Properties predicted by machine learning for materials that may not exist (not first-principles results)

We ran ML-PBEsol+U on NaO4Te (P21/c) and found that its high-frequency dielectric constant ε_∞ is 4.33.
We ran ML-r2SCAN on Mg2PtTi3 (Cmcm) and found that its estimated band gap is 0.00 eV.
We ran ML-r2SCAN+rVV10 with HSE06 band edges on the P3121 BaZnO2(01-12)/R-3c Fe2O3(10-11) heterojunction and found that its valence band offset ΔE_v (positive if lower in the substrate) is -0.05 eV.
When a (011) slab of B3K2Na3 (P-1) is calculated with ML-r2SCAN, the workfunction is 2.33 eV.
When I41/amd YSi2(101)/P63mc GaN(11-20) is calculated with ML-r2SCAN+rVV10 with HSE06 band edges (remark: this method failed a lab check), the electron barrier height is 0.89 eV.
We ran ML-r2SCAN+rVV10 on the Cmcm CrB(111)/Im-3m W(110) interface (remark: this method failed a lab check) and found that its work of separation (WoS) is 5.83 J/m^2.
We ran ML-r2SCAN with hybrid band edges on amorphous In0.9Al0.1O1.5 on GaN (remark: a learned potential made the glass; this method failed a lab check) and found that its CBO (insulator relative to the semiconductor) is -1.43 eV.
When interstitial Zn (Zn(i)) in platinum disulfide (PtS2) (P-3m1) is calculated with ML-r2SCAN+rVV10 with HSE06 band edges (remark: further charges may be stable), the E(+/0) - E_VBM is 0.82 eV.
We ran ML-r2SCAN on the GaSb(110)/AuSn interface and found that its interfacial energy per unit area (γ_int) is 0.49 J/m^2.
We ran ML-HSE06 on Ba3As2 (P-3m1) and found that its high-frequency dielectric constant ε_∞ is 8.1.
We ran ML-r2SCAN on the (Al_Ge + Ge_Al) defect complex in Al16Ge7Ta6 (Fm-3m) (charge: 0) and found that its antisite pair formation energy (nearby sites) is 0.33 eV.
We ran ML-r2SCAN with HSE06 band edges on a Sb dopant on a Ge site (Sb(Ge)) in Cu2GeS2Te2Zn (Pmn21) (remark: further charges may be stable) and found that its E(0/−) - E_VBM is 0.67 eV.
When amorphous B0.73Mg0.14Sn0.13O1.5 is calculated with ML-r2SCAN (remark: a learned potential made the glass), the static dielectric constant ε_0 is 5.82.
We ran ML-r2SCAN+rVV10 with HSE06 band edges on Pnma SrRuO3(010) on I4/mmm Ca4Bi2O(001) (remark: this method failed a lab check) and found that its electron barrier height is 1.47 eV.
When Mo2O5Br2 (Pc) is calculated with ML-r2SCAN, the shear modulus μ is 14.3 GPa.
We ran ML-r2SCAN on Na6Be3SiAg2O12 (P21/m) (at 300 K) and found that its lattice thermal conductivity without isotope scattering is 2.84 W/(m K).
We ran ML-r2SCAN on TiTa5Mn4 (C2/m) and found that its estimated band gap is 0.00 eV.
We ran ML-r2SCAN+rVV10 on a stack of two Ta2AgF12 monolayers (remark: this method failed a lab check) and found that its reversible work of separation per unit interface area is 0.259 J/m^2.
We ran ML-r2SCAN+rVV10 on a Pd(001)/NaTaO3(010) (orthorhombic perovskite structure) stack (remark: this method failed a lab check) and found that its interfacial cleavage energy is 0.80 J/m^2.
When a (001) slab of As2O9TaTl3 (Pnma) is calculated with ML-r2SCAN+rVV10, the E_vac − E_VBM is 6.10 eV.
When amorphous Sn0.71Zr0.11W0.1Si0.08O2.1 is calculated with ML-r2SCAN+rVV10 (remark: a learned potential made the glass), the formation energy is -2.06 eV atom⁻¹.
When amorphous In0.59Nb0.3W0.11O1.96 is calculated with ML-r2SCAN (remark: a learned potential made the glass), the static dielectric constant ε_0 is 18.3.
When the (010) surface of Sc2SiBr2 (Pmmm) is calculated with ML-r2SCAN+rVV10, the surface energy σ is 0.19 J/m^2.
When the (10-14) surface of Mg5VO6 (R-3m) (from the bulk band edges) is calculated with ML-HSE06, the E_vac − E_VBM is 2.86 eV.